According to ML-HSE06 + SOC, the In0.1875Ga0.8125As0.75P0.25–GaSb0.1875As0.8125 heterointerface on GaP(001) (remark: this method failed a lab check) has a conduction band offset (second layer relative to the first layer) of -0.02 eV.
At the ML-HSE06 + SOC level, the GaP–Ga0.8125Al0.1875As heterointerface on GaAs(001) (remark: this method failed a lab check) shows a conduction band offset (second layer relative to the first layer) of 0.11 eV.
According to ML-HSE06 + SOC, the ZnTe–In0.1875Al0.25Ga0.5625Sb heterointerface on ZnTe(001) (remark: this method failed a lab check) has a conduction band offset (second layer relative to the first layer) of -0.43 eV.
According to ML-HSE06 + SOC, the In0.1875Al0.3125Ga0.5N–Al0.875In0.125N heterointerface on ZnO(10−10) (remark: this method failed a lab check) has a conduction band offset (second layer relative to the first layer) of 0.67 eV.
According to ML-HSE06 + SOC, the Ga0.375Al0.625As–Ge0.78125Si0.21875 heterointerface on Al0.1875Ga0.8125P(001) (remark: this method failed a lab check) has a conduction band offset (second layer relative to the first layer) of 0.01 eV.
According to ML-HSE06 + SOC, the Al0.1875In0.8125P–In0.4375Al0.125Ga0.4375As0.9375P0.0625 heterointerface on InP(001) (remark: this method failed a lab check) has a conduction band offset (second layer relative to the first layer) of -0.37 eV.
At the ML-HSE06 + SOC level, the ZnS0.625Se0.125Te0.25–AlSb0.3125As0.6875 heterointerface on AlSb(001) (remark: this method failed a lab check) shows a conduction band offset (second layer relative to the first layer) of 0.39 eV.
According to ML-HSE06 + SOC, the Ga0.625Al0.375Sb–InAs0.4375P0.375Sb0.1875 heterointerface on CdTe(001) (remark: this method failed a lab check) has a conduction band offset (second layer relative to the first layer) of -0.87 eV.
According to ML-HSE06 + SOC, the Al0.625Ga0.375As0.0625Sb0.9375–Ga0.25Al0.75Sb heterointerface on GaSb(001) (remark: this method failed a lab check) has a conduction band offset (second layer relative to the first layer) of 0.01 eV.
At the ML-HSE06 + SOC level, In0.6875Al0.0625Ga0.25As/Al0.3125Ga0.6875As on InP(001) (remark: this method failed a lab check) shows a conduction band offset (second layer relative to the first layer) of 0.52 eV.
According to ML-HSE06 + SOC, the In0.1875Al0.8125As0.875Sb0.125–Al0.375In0.625P heterointerface on GaSb(110) (remark: this method failed a lab check) has a conduction band offset (second layer relative to the first layer) of -0.20 eV.
According to ML-HSE06 + SOC, the InP0.875As0.125–Al0.75In0.25As heterointerface on AlSb(110) (remark: this method failed a lab check) has a conduction band offset (second layer relative to the first layer) of 0.48 eV.
At the ML-HSE06 + SOC level, the GaAs–Ga0.0625In0.9375P heterointerface on AlAs0.5625P0.4375(001) (remark: this method failed a lab check) shows a conduction band offset (second layer relative to the first layer) of -0.20 eV.
At the ML-HSE06 + SOC level, the GaP0.5As0.5–In0.875Ga0.125As0.125P0.875 heterointerface on GaAs(110) (remark: this method failed a lab check) shows a conduction band offset (second layer relative to the first layer) of -0.29 eV.
At the ML-HSE06 + SOC level, the Ga0.375Al0.625As–Al0.75In0.25P heterointerface on Al0.9375Ga0.0625P(110) (remark: this method failed a lab check) shows a conduction band offset (second layer relative to the first layer) of -0.15 eV.
At the ML-HSE06 + SOC level, Si0.125Ge0.875/Si0.6875Ge0.1875Sn0.125 on Si0.75Ge0.25(001) (remark: this method failed a lab check) shows a conduction band offset (second layer relative to the first layer) of -0.29 eV.
At the ML-HSE06 + SOC level, the ZnTe–InSb0.125P0.875 heterointerface on Al0.8125Ga0.1875Sb(001) (remark: this method failed a lab check) shows a conduction band offset (second layer relative to the first layer) of -1.19 eV.
At the ML-HSE06 + SOC level, CdS0.3125Se0.6875/In0.25Ga0.75As0.3125Sb0.6875 on GaSb(001) (remark: this method failed a lab check) shows a conduction band offset (second layer relative to the first layer) of 0.21 eV.
At the ML-HSE06 + SOC level, the AlSb0.6875As0.3125–AlSb heterointerface on InAs(110) (remark: this method failed a lab check) shows a conduction band offset (second layer relative to the first layer) of 0.04 eV.
According to ML-HSE06 + SOC, the Al0.4375In0.5625As–InP heterointerface on Al0.875Ga0.125Sb(001) (remark: this method failed a lab check) has a conduction band offset (second layer relative to the first layer) of -0.07 eV.
At the ML-HSE06 + SOC level, the In0.5Al0.125Ga0.375As–Al0.0625In0.9375P heterointerface on Zn0.375Cd0.625Se(001) (remark: this method failed a lab check) shows a conduction band offset (second layer relative to the first layer) of 0.26 eV.
At the ML-HSE06 + SOC level, the Ga0.4375In0.5625As–Ga0.75In0.25Sb heterointerface on GaAs(001) (remark: this method failed a lab check) shows a conduction band offset (second layer relative to the first layer) of 0.43 eV.
According to ML-HSE06 + SOC, Zn0.3125Cd0.6875Se/In0.5Al0.25Ga0.25P on In0.25Ga0.75As(001) (remark: this method failed a lab check) has a conduction band offset (second layer relative to the first layer) of 0.72 eV.
At the ML-HSE06 + SOC level, the Al0.75Ga0.25As0.0625Sb0.9375–InAs heterointerface on InP(001) (remark: this method failed a lab check) shows a conduction band offset (second layer relative to the first layer) of -1.09 eV.
At the ML-HSE06 + SOC level, the GaP–AlSb0.125P0.875 heterointerface on AlAs0.375P0.625(001) (remark: this method failed a lab check) shows a conduction band offset (second layer relative to the first layer) of -0.40 eV.
At the ML-HSE06 + SOC level, the In0.1875Ga0.8125As0.625Sb0.375–ZnTe0.3125Se0.6875 heterointerface on AlAs0.5P0.5(110) (remark: this method failed a lab check) shows a conduction band offset (second layer relative to the first layer) of 0.37 eV.
At the ML-HSE06 + SOC level, the GaSb0.8125As0.1875–Al0.5Ga0.5As0.4375Sb0.5625 heterointerface on GaSb(110) (remark: this method failed a lab check) shows a conduction band offset (second layer relative to the first layer) of 0.22 eV.
According to ML-HSE06 + SOC, the InAs–Al0.0625Ga0.9375P0.625Sb0.375 heterointerface on GaAs(001) (remark: this method failed a lab check) has a conduction band offset (second layer relative to the first layer) of 0.97 eV.
At the ML-HSE06 + SOC level, the Zn0.8125Cd0.1875S0.0625Se0.9375–In0.375Al0.625As0.25P0.75 heterointerface on GaAs(001) (remark: this method failed a lab check) shows a conduction band offset (second layer relative to the first layer) of 0.28 eV.
According to ML-HSE06 + SOC, the Zn0.6875Cd0.3125S0.75Se0.25–GaSb0.875As0.125 heterointerface on GaSb(001) (remark: this method failed a lab check) has a conduction band offset (second layer relative to the first layer) of 0.28 eV.
According to ML-HSE06 + SOC, the Al0.125Ga0.875As0.1875Sb0.8125–Al0.125In0.875P heterointerface on In0.375Ga0.625Sb(001) (remark: this method failed a lab check) has a conduction band offset (second layer relative to the first layer) of -0.12 eV.
According to ML-HSE06 + SOC, the In0.5625Ga0.4375P0.375Sb0.625–MgS0.1875Se0.3125Te0.5 heterointerface on GaSb(001) (remark: this method failed a lab check) has a conduction band offset (second layer relative to the first layer) of 0.93 eV.